Machine-learning estimates, not calculations

crystal	method	remark	work of separation (WoS) [J/m2]
P63/mmc Ti(10-10) on P4/nmm CuMnAs(100)	ML-estimated r²SCAN+rVV10	-	3.51
BiTi₈O₇(010) deposited on Ag₂SeO₄(001)	ML-estimated r²SCAN+rVV10	this method failed a lab check: work of separation	2.2